Crystal	Space group	Case	Functional	Remark	Result
Np3Au3Bi4	I-43d	temperature: 300	ML-r2SCAN	-	isotropic average of the lattice thermal conductivity tensor at 300 K without isotopic disorder (phonon Boltzmann equation, r2SCAN meta-GGA) 1.25 W/(m K)
AlP0.4375As0.5625/Ga0.625In0.375As interface, (001) orientation, at the in-plane lattice constant of AlAs0.75P0.25	-	-	ML-HSE06 + SOC	this method failed a lab check	hole barrier from AlAs0.5625P0.4375 into In0.375Ga0.625As -0.94 eV
Al3Zr on an a-HfO2 substrate, interfacial oxygen 7 nm⁻²	-	-	ML-r2SCAN	a learned potential made the glass; this method failed a lab check	effective work function 3.49 eV
As4 Ba3 Pd4	C2/m, No. 12	-	ML-r2SCAN	-	estimated VBM–CBM gap 0.00 eV
Ca1 O2 Zn1	Pmc21, No. 26	-	ML-r2SCAN	without LO-TO splitting	highest optical phonon frequency at Γ 564 cm⁻¹
tetragonal MnAl(101) on a rhombohedral GeTe(11-20) substrate	-	-	ML-r2SCAN+rVV10	this method failed a lab check	ideal work of separation 1.44 J m⁻²
38.8Al2O3-56.1MgO-5Ga2O3 glass (mol%)	-	-	ML-r2SCAN+rVV10	a learned potential made the glass	density ρ 3.19 g/cc
Nb1 Tc1 Ti1	Imma, No. 74	-	ML-r2SCAN	-	G-modulus 70 GPa
cubic ZrN(100) on orthorhombic PtO2(100)	-	-	ML-r2SCAN+rVV10 with HSE06 band edges	this method failed a lab check	n-type SBH 1.07 eV
(01-1)-oriented Mo3 Nb1 Ni6 O24 Ra6 surface	P-1, No. 2	-	an ML model of the study of adsorption in HSE06 (starting from r2SCAN's structures)	-	sulfur adsorption energy calculated with the HSE06 hybrid functional 0.00 eV
TiN(001)/Pt2Si(112) interface	-	-	ML-r2SCAN+rVV10	this method failed a lab check	ideal work of separation 1.92 J m⁻²
fcc Pt(100) on a hexagonal MoTe2(0001) substrate, lattice match 2	-	-	ML-r2SCAN+rVV10	this method failed a lab check	ideal work of separation 1.60 J m⁻²